Machine-learning estimates, not calculations

We ran estimated r2SCAN+rVV10 on TbHg(111) on top of trigonal La2O3(0001) (remark: this method failed a lab check: work of separation) and found that its work of separation is 1.3 J/m².

When Nb3Se4(10-10) on top of SrY2O4(001) is calculated with estimated r2SCAN+rVV10 (remark: this method failed a lab check: work of separation), the work of separation is 1.6 J/m².

When Hf5Al3N(10-11) on top of NiAl(110) is calculated with estimated r2SCAN+rVV10, the work of separation is 3.1 J/m².

When Ti(0001) on top of Co2MnSn(100) is calculated with estimated r2SCAN+rVV10, the work of separation is 5.3 J/m².

When P21/m HfTe3(001) on P4/mmm TiAl(001) is calculated with estimated r2SCAN+rVV10, the work of separation is 2.9 J/m².

We ran estimated r2SCAN+rVV10 on Pm-3m AuZn(100) on P-3m1 Pr2O2S(01-11) (remark: this method failed a lab check: work of separation) and found that its work of separation is 1 J/m².

We ran estimated r2SCAN+rVV10 on hexagonal GaN(10-10) on top of YTaO4(010) and found that its work of separation is 1.5 J/m².

When ScSi(010) on top of Sn(110) is calculated with estimated r2SCAN+rVV10, the work of separation is 1.6 J/m².